Surrogate-model predictions

Crystal, Case, Method, Result
monoclinic HfO2, beryllium substituting for hafnium paired with a cobalt interstitial, surrogate HSE06, pair binding energy at total charge -2 1.2 eV
4H-SiC, yttrium replacing a silicon atom beside a Ru_Si substitution, ML-HSE06, complex binding energy for total charge 0 0.84 eV
corundum (Al2O3), chlorine substituting for oxygen next to tungsten on the aluminum site, estimated HSE06, charge-conserving binding energy for Cl_O(+1) + W_Al(-3) → Cl_O–W_Al(-2) 2.54 eV